FeGaOSe2 in Pca21, No. 29 / ML-r²SCAN / 33 component of the elastic stiffness tensor in Voigt notation: 75 GPa
Y5InSe4 in I4/m, No. 87 / ML-r²SCAN / 33 component of the elastic stiffness tensor in Voigt notation: 183 GPa
Fe5Sb2 in P4/mmm, No. 123 / ML-r²SCAN / 33 component of the elastic stiffness tensor in Voigt notation: 146 GPa
Hf4Au2CN in P-3m1 / ML-r²SCAN / 33 component of the elastic stiffness tensor in Voigt notation: 297 GPa
BaSc2BiRh4 in R-3m, No. 166 / ML-r²SCAN / 33 component of the elastic stiffness tensor in Voigt notation: 103 GPa
TlPd2O3 in P-3m1, No. 164 / ML-r²SCAN / 33 component of the elastic stiffness tensor in Voigt notation: 43 GPa
Ag2Ga2TeSe3 in P-1 / ML-r²SCAN+rVV10 and r²SCAN / 33 component of the elastic stiffness tensor in Voigt notation: 69 GPa
Nb2Ni3Au3 in Pmmm / ML-r²SCAN / 33 component of the elastic stiffness tensor in Voigt notation: 249 GPa
Cu8In3Sn in R3m, No. 160 / ML-r²SCAN / 33 component of the elastic stiffness tensor in Voigt notation: 186 GPa
ZrMnAu2 in P63/mmc / ML-r²SCAN / 33 component of the elastic stiffness tensor in Voigt notation: 218 GPa
InSn3Sb4 in P4/mmm, No. 123 / ML-r²SCAN+rVV10 / 33 component of the elastic stiffness tensor in Voigt notation: 119 GPa
Y3Mg3Ru2Cu in P-62m, No. 189 / ML-r²SCAN / 33 component of the elastic stiffness tensor in Voigt notation: 104 GPa
La2Rh4Sn3Ge in P-4m2, No. 115 / ML-r²SCAN / 33 component of the elastic stiffness tensor in Voigt notation: 164 GPa
Na3Gd(TiO3)3 in Ama2, No. 40 / ML-r²SCAN / 33 component of the elastic stiffness tensor in Voigt notation: 196 GPa
BaGd2S4 in Pnma, No. 62 / ML-r²SCAN+rVV10 / 33 component of the elastic stiffness tensor in Voigt notation: 110 GPa
orthorhombic TmCrO3 / ML-r²SCAN+U / 33 component of the elastic stiffness tensor in Voigt notation: 346 GPa
Ti10Al6O in P4/mmm, No. 123 / ML-r²SCAN / 33 component of the elastic stiffness tensor in Voigt notation: 189 GPa
Au2AlTe3 in Imm2, No. 44 / ML-r²SCAN+rVV10 / 33 component of the elastic stiffness tensor in Voigt notation: 73 GPa
La4SrGa in C2/m, No. 12 / ML-r²SCAN / 33 component of the elastic stiffness tensor in Voigt notation: 43 GPa
CaLa2TaO6 in P21/c, No. 14 / ML-r²SCAN+U / 33 component of the elastic stiffness tensor in Voigt notation: 223 GPa
Th3ScIn3Ni2 in Pmm2, No. 25 / ML-r²SCAN / 33 component of the elastic stiffness tensor in Voigt notation: 133 GPa
BaGaF5 in P21, No. 4 / ML-r²SCAN / 33 component of the elastic stiffness tensor in Voigt notation: 84 GPa
Sc2BaIr3 in R-3m, No. 166 / ML-r²SCAN / 33 component of the elastic stiffness tensor in Voigt notation: 185 GPa
Sr2NiSi2O7 in P-421m / ML-r²SCAN / 33 component of the elastic stiffness tensor in Voigt notation: 145 GPa
Cr5O2(AsO4)2 in P-1, No. 2 / ML-r²SCAN+U / 33 component of the elastic stiffness tensor in Voigt notation: 128 GPa
Cs2AgI3 in Pnma, No. 62 / ML-r²SCAN+rVV10 / 33 component of the elastic stiffness tensor in Voigt notation: 22 GPa
BaCaCu2Ge2 in P-3m1 / ML-r²SCAN / 33 component of the elastic stiffness tensor in Voigt notation: 78 GPa
ZnCr3Ag6F18 in P1, No. 1 / ML-r²SCAN / 33 component of the elastic stiffness tensor in Voigt notation: 79 GPa
NiCrS4 in C2/m, No. 12 / ML-r²SCAN+rVV10 / 33 component of the elastic stiffness tensor in Voigt notation: 173 GPa
Mg3Al2GaNi3O12 in Pban, No. 50 / ML-r²SCAN+U / 33 component of the elastic stiffness tensor in Voigt notation: 300 GPa
Sc2CoAg8 in P4/mmm, No. 123 / ML-r²SCAN / 33 component of the elastic stiffness tensor in Voigt notation: 126 GPa
BaNb2O6 in C2/m, No. 12 / ML-r²SCAN / 33 component of the elastic stiffness tensor in Voigt notation: 116 GPa